Q: What does ML-r²SCAN with HSE06 band edges give for AuPb3 on 4H-SiC(0001) (remark: this method failed a lab check)?
A: The n-type Schottky barrier height is 1.41 eV.

Task: estimate the ML-r²SCAN+rVV10 with HSE06 band edges result for P42/mnm TaO2(100) on P2/c InNbO4(010) (remark: this method failed a lab check).
Answer: n-type Schottky barrier height 0.58 eV